stack with a mixed oxide of barium (75%) and sodium (25%) between amorphous SiO2 and amorphous HfO2; ML-r²SCAN (remark: a learned potential made the glass; this method failed a lab check; the HfO2 is largely crystalline); threshold voltage shift: -1.452 V
stack with a mixed oxide of aluminum (75%) and samarium (25%) between amorphous SiO2 and amorphous HfO2; ML-r²SCAN (remark: a learned potential made the glass; this method failed a lab check; the HfO2 is largely crystalline); threshold voltage shift: -0.081 V